Machine-learning estimates, not calculations

Sb<sub>2</sub>O<sub>3</sub>(100) (valentinite type)–Al<sub>3</sub>Sc(111) interface | ML-predicted r²SCAN+rVV10 (remark: this method failed a lab check: a work of adhesion's change between two substrates) | work of interfacial separation per unit area 0.48 J/m^2